Fe<sub>4</sub>AuAl<sub>5</sub> [P4/mmm] by ML-DFT-r2SCAN → lowest plasma frequency 2.15 eV
nickel selenide (NiSe) [P6<sub>3</sub>/mmc] by ML-DFT-r2SCAN → lowest plasma frequency 3.19 eV
Ta<sub>2</sub>SnTe<sub>3</sub> [Cc] by ML-r2SCAN+rVV10 → lowest plasma frequency 1.09 eV
La<sub>3</sub>Pt<sub>4</sub>Zn<sub>4</sub> [Pnma] by ML-DFT-r2SCAN → lowest plasma frequency 2.36 eV
BaCuSi<sub>2</sub> [P4/nnc] by ML-DFT-r2SCAN → lowest plasma frequency 1.96 eV
PrFe<sub>15</sub>AgGePt<sub>3</sub> [Immm] by ML-DFT-r2SCAN → lowest plasma frequency 3.42 eV
VFeHf [I4mm] by ML-DFT-r2SCAN → lowest plasma frequency 3.62 eV
BaSr<sub>2</sub>Zn [P4mm] by ML-DFT-r2SCAN → lowest plasma frequency 2.26 eV
Ga3Ru4Zn [Pmmm] by ML-DFT-r2SCAN → lowest plasma frequency 5.62 eV
Sr<sub>6</sub>Ga<sub>4</sub>IrPd<sub>5</sub> [Fddd] by ML-DFT-r2SCAN → lowest plasma frequency 1.72 eV
Cu<sub>2</sub>GeBe<sub>2</sub> [P2<sub>1</sub>/m] by ML-DFT-r2SCAN → lowest plasma frequency 4.80 eV
TiCo<sub>14</sub>Ge [Cmmm] by ML-DFT-r2SCAN → lowest plasma frequency 3.46 eV
La<sub>3</sub>Sc<sub>2</sub>Nb<sub>5</sub>Bi<sub>5</sub> [P6<sub>3</sub>mc] by ML-DFT-r2SCAN → lowest plasma frequency 1.32 eV
Zr<sub>3</sub>Sc<sub>12</sub>In<sub>4</sub>Ni<sub>2</sub>Sn [Pmmm] by ML-DFT-r2SCAN → lowest plasma frequency 1.29 eV
ZrPdSb [P-62m] by ML-DFT-r2SCAN → lowest plasma frequency 1.59 eV
ThSc<sub>3</sub>Sb<sub>4</sub> [Cmmm] by ML-r2SCAN+rVV10 → lowest plasma frequency 3.01 eV